Formula	Space group	Theory	Formation energy [eV per atom]
Fe2VC2	C2/m	ML-PBEsol	-0.11